Estimates, from a fitted model

For each compound: ML-estimated highest optical phonon frequency [cm-1]; ML-estimated Debye temperature [kelvin]; ML-estimated hardness [gigapascals]; ML-estimated coefficient of linear thermal expansion [10⁻⁶ K⁻¹]
I<sub>3</sub>N: 790 100 0.69 40.2
CdAu<sub>2</sub>(SO<sub>4</sub>)<sub>4</sub>: 1300 250 3.3 18.0
RbSr<sub>2</sub>IO<sub>6</sub> [P2<sub>1</sub>/c, no. 14]: 730 340 3.6 17.2
CaZrCl<sub>6</sub>: 350 200 1.1 21.8
Sr<sub>3</sub>CoC<sub>4</sub>: 1500 320 5.2 13.5
tetragonal Sn₂ZrCs [P4₂/mmc]: 220 160 2.4 19.3
BaV<sub>2</sub>O<sub>4</sub>: 690 430 9 10.6
ZnBiPO: 580 210 3.1 13.3
Zn<sub>9</sub>As<sub>3</sub>Pd<sub>2</sub>Se<sub>4</sub>Cl<sub>21</sub>: 400 180 1.3 20.3
Sr0.5Ba0.5Cl2 [Fm-3m]: 200 210 0.52 25.7
K₃SmSi₂O₇: 980 410 5.0 12.5
Ca<sub>2</sub>Tb<sub>4</sub>Eu<sub>2</sub>Si<sub>6</sub>O<sub>23</sub>: 990 480 10 5.3
SSb: 300 200 1.0 20.2
NaBa₄(TlN₂)₃: 640 220 2.9 16.0
Ba3Co10I2O17: 690 330 6.1 13.8
OsAs<sub>0.8</sub>Te<sub>0.2</sub>: 310 300 9 8.0
KIn(NH<sub>2</sub>)<sub>4</sub>: 3300 340 2.0 22.0
Er<sub>6</sub>Zr<sub>2</sub>Hg<sub>3</sub>Se<sub>16</sub>: 240 200 2.4 9.9
Mn<sub>0.06</sub>Fe<sub>0.94</sub>Si<sub>2</sub>: 510 720 12 8.4
Sn<sub>2</sub>Sb<sub>2</sub>Te<sub>5</sub>: 150 170 0.62 18.8
ErAlAs: 330 290 4.7 11.9
B<sub>10</sub>Ba<sub>6</sub>O<sub>21</sub>: 1500 270 4.5 13.7
Cs<sub>2</sub>KCo(ZrN)<sub>6</sub>: 630 320 9 11.5
La<sub>2</sub>MnNi<sub>0.8</sub>Zn<sub>0.2</sub>O<sub>6</sub>Pb<sub>0.1</sub> [P2<sub>1</sub>/c, no. 14]: 650 400 8 11.0